Rough figures, taken from calculations and perturbed at random.

Method: approximate r²SCAN+rVV10; property: ideal work of separation (unrelaxed); structure: monolayer PtSe₂ supported on PtTe₂; value: about 0.55 J/m^2.
System: a film of crystalline Hf₃TaN₄ on ZrO₂, with 2 interfacial O atoms per nm² (remark: a learned potential made the glass); functional: approximate DFT (r2SCAN); work of separation W_sep without relaxation: about 5.05 J/m^2.
The short answer is that the approximate DFT (r2SCAN) work of separation W_sep without relaxation for crystalline W on amorphous ZrO2 with 4.5 O/nm² between them (remark: a learned potential made the glass) is about 4.63 J/m^2.
We consider a film of crystalline TaZrN₂ on ZrO₂, with 2 interfacial O atoms per nm² (remark: a learned potential made the glass), for which the approximate DFT (r2SCAN) work of separation W_sep without relaxation is 4.73 J/m^2.
We consider crystalline Hf3MoN4 on amorphous HfSiO4 with 2 O/nm² between them (remark: a learned potential made the glass), for which the approximate DFT (r2SCAN) work of separation W_sep without relaxation is about 3.08 J/m^2.
In this work, the work of separation W_sep without relaxation for a film of largely disordered Sc₃Ni on HfO₂, with 4.5 interfacial O atoms per nm² (remark: a learned potential made the glass) at the approximate DFT (r2SCAN) level is about 3.71 J/m^2.
Property: work of separation W_sep without relaxation; system: a film of crystalline W₃MoN₄ on Al₂O₃ (remark: a learned potential made the glass); approximate DFT (r2SCAN) value: about 1.35 J/m^2.
Here the work of separation W_sep without relaxation for a film of crystalline Mo₃Nb on ZrO₂, with 2 interfacial O atoms per nm² (remark: a learned potential made the glass) is given by approximate DFT (r2SCAN) as 3.6 J/m^2.
